Read every value below as a machine-learned estimate of what the stated method would give, not as a calculation or measurement. Some random noise has been added.

We report the surrogate DFT-r2SCAN dopant segregation energy (positive if the dopant prefers the semiconductor interior to every interface site) for an interface between Mo3Ge and silicon (001) containing a single F interstitial (remark: an idealized interface) as -1.9 eV.
Surrogate DFT-r2SCAN segregation energy per atom (most stable interface position minus a position inside the semiconductor) for interstitial Ru located at the SiGe (110)/gallium (α-gallium) boundary (remark: an idealized interface): -3.0 eV.
The surrogate DFT-r2SCAN segregation energy (minimum dopant energy over interface sites minus its energy within the semiconductor) for one P atom in place of a host Si atom located at the SiGe (001)/osmium (hcp) boundary (remark: an idealized interface) is about -0.9 eV.
Surrogate DFT-r2SCAN segregation energy (final minus initial energy as the dopant leaves the semiconductor interior for the best interface site) for the Ta_i defect at the interface of zirconium disilicide on SiGe (110) (remark: an idealized interface): -2.5 eV.
The surrogate DFT-r2SCAN data give the segregation energy (energy change on moving the dopant from inside the semiconductor to its most stable interface site) for substitutional Bi on the Ge site at the interface of nickel disilicide on germanium (001) (remark: an idealized interface) as -0.91 eV.
With the surrogate DFT-r2SCAN functional, the segregation energy for Bi on a host lattice site where europium meets germanium (001) (remark: an idealized interface) works out to -1.5 eV.
What does surrogate DFT-r2SCAN give for the best-site segregation energy (interface minus semiconductor interior) of an extra C atom between lattice sites at the junction of YGa6 and germanium (001) (remark: an idealized interface)? about -1.88 eV.
Q: What is the surrogate DFT-r2SCAN segregation energy (final minus initial energy as the dopant leaves the semiconductor interior for the best interface site) for C substituting for Si at the plane of contact between Pt3In (relaxed from COD 9009698) and silicon (001) (remark: an idealized interface)? A: -0.87 eV.
With surrogate DFT-r2SCAN, the energy of segregation (dopant at the optimal interface site minus dopant in the semiconductor) for the Nb2AlC (MAX phase)/germanium (110) interface with the N_i defect (remark: an idealized interface) is -2.6 eV.
The surrogate DFT-r2SCAN number for the minimum segregation energy (interface minus semiconductor interior, at the most favourable site) of an interface between Ti2Cu3 (relaxed from COD 1525232) and silicon (110) containing substitutional Te (remark: an idealized interface) is -2.0 eV.
The surrogate DFT-r2SCAN segregation energy (negative when the best interface site is more stable than a site inside the semiconductor) for the Pd interstitial placed at the Hf3Si2-on-germanium (111) interface (remark: an idealized interface) is about -2.0 eV.
Property: best-site segregation energy; system: an extra Nb atom between lattice sites at the interface that silicon (001) forms with Hf5Ge3 (remark: an idealized interface); surrogate DFT-r2SCAN value: -3.83 eV.
Surrogate DFT-r2SCAN puts the interfacial segregation energy (energy at the preferred interface site, taking the semiconductor interior as zero) for the Si-on-Ge substitution at the interface that germanium (111) forms with niobium monoboride (remark: an idealized interface) at about 0.0 eV.
The surrogate DFT-r2SCAN number for the best-site segregation energy (interface minus semiconductor interior) of one N atom in an interstitial position at the interface that silicon (001) forms with diyttrium carbide (remark: an idealized interface) is -3.82 eV.
The value we adopt for the surrogate DFT-r2SCAN segregation energy (best interface site versus semiconductor bulk, negative values favour pile-up) of a single Se atom replacing Si located at the silicon (001)/a-Y0.6B0.4O1.5 boundary (remark: an idealized interface; a learned potential made the glass) is about -1.4 eV.
We report the surrogate DFT-r2SCAN segregation energy (best interface site versus semiconductor bulk, negative values favour pile-up) for the C_Si substitutional defect at the plane of contact between V3Ge (relaxed from COD 1538974) and silicon (110) (remark: an idealized interface) as -0.98 eV.
